BiVNbO$_6$ [P4$_2$nm] by ML-r2SCAN+U shifted to the HSE06 gap → predicted onset above band gap 0.11 eV
K$_4$LiIO$_6$ [C2/m] by ML-r2SCAN + SOC → conduction spin splitting coefficient α 0.000 eV Å